A fitted model's guesses for materials that may not exist (not simulated directly)

Formula	Space group	Case	Theory	Hydrogen adsorption energy calculated with the HSE06 hybrid functional [eV]
La2Mg3SiP6	Pnma	(101) surface	an ML model of the study of adsorption in HSE06 (starting from r2SCAN's structures)	-0.5